Surrogate-model predictions

ML-r2SCAN+rVV10 gives LaPd3(110)/LiBr(100) (remark: this method failed a lab check: work of separation) a work of separation of 0.7 J/m². ML-r2SCAN+rVV10 gives Pm-3m TiIr3(100) on P-6m2 TaN(10-11) a work of separation of 5.4 J/m². ML-r2SCAN+rVV10 gives I41/amd WB(001) on Pmc21 AlGaN2(010) [wurtzite (10-10)] (remark: this method failed a lab check: work of separation) a work of separation of 2.3 J/m². ML-r2SCAN+rVV10 predicts that the V-terminated V3Si(001)/Ni(111) interface (remark: this method has passed no lab check, and failed one on pairs that react) has a work of separation of 4.3 J/m². ML-r2SCAN+rVV10 gives Gd2BiO2(103)/MoO3(100) (remark: this method failed a lab check: work of separation) a work of separation of 1.6 J/m². ML-r2SCAN+rVV10 predicts that Cmcm ScSi(111) on P63/mmc Mg(0001) has a work of separation of 1.6 J/m². ML-r2SCAN+rVV10 gives R-3c AlF3(0001) on P63/mmc BaNiO3(10-10) a work of separation of 0.4 J/m². ML-r2SCAN+rVV10 predicts that Cr3C2(001)/Pt3Si(11-1) has a work of separation of 4.3 J/m².